Estimated by a model fitted to DFT

BaO(001) (rock salt type) covered by Ta(110) by ML-r2SCAN+rVV10 (remark: this method failed a lab check: a work of adhesion's change between two substrates) → ideal work of separation 1.5 J m-2
Im-3m V(110) on Fm-3m PtIn2(110) by ML-r2SCAN+rVV10 → ideal work of separation 3.18 J m-2
hexagonal Co(0001) covered by hexagonal Ti(0001) by ML-r2SCAN+rVV10 → ideal work of separation 5.22 J m-2
tetragonal Nb5Te4(100) covered by orthorhombic Ru2Si(010) by ML-r2SCAN+rVV10 → ideal work of separation 1.21 J m-2
rhombohedral Sr2NI(0001) covered by antifluorite Be2C(111) by ML-r2SCAN+rVV10 → ideal work of separation 0.23 J m-2
cubic SrS(100) covered by orthorhombic TiGe2(001) by ML-r2SCAN+rVV10 (remark: this method failed a lab check: work of separation) → ideal work of separation 0.78 J m-2
orthorhombic SrCaGe(100) covered by tetragonal MoO2(100) by ML-r2SCAN+rVV10 (remark: this method failed a lab check: work of separation) → ideal work of separation 1.64 J m-2
cubic Ca(100) covered by cubic TiIr3(110) by ML-r2SCAN+rVV10 → ideal work of separation 2.95 J m-2
TaN(11-20) (P-62m) covered by orthorhombic HfSi2(001) by ML-r2SCAN+rVV10 → ideal work of separation 2.56 J m-2
cubic SnTe(100) covered by cubic V3Sn(100) by ML-r2SCAN+rVV10 (remark: this method failed a lab check: work of separation) → ideal work of separation 1.85 J m-2
Pnma Co2Si(001) on P21/c HfO2(10-1) by ML-r2SCAN+rVV10 (remark: this method failed a lab check: work of separation) → ideal work of separation 1.44 J m-2
cubic PbTe(100) covered by PbFCl-type NdSF(001) by ML-r2SCAN+rVV10 → ideal work of separation 0.43 J m-2
R-3m MoB2(10-11) on R-3m Cs2O(0001) by ML-r2SCAN+rVV10 (remark: this method failed a lab check: work of separation) → ideal work of separation 0.66 J m-2
tetragonal TiAlN2(001) [rock salt (100)] covered by NaTl-type LiGa(110) by ML-r2SCAN+rVV10 → ideal work of separation 1.51 J m-2
cubic ScPtSb(110) covered by hexagonal La(0001) by ML-r2SCAN+rVV10 (remark: this method failed a lab check: work of separation) → ideal work of separation 2.31 J m-2
orthorhombic K2PtS2(011) covered by tetragonal ZrH2(101) by ML-r2SCAN+rVV10 (remark: this method failed a lab check: work of separation) → ideal work of separation 0.61 J m-2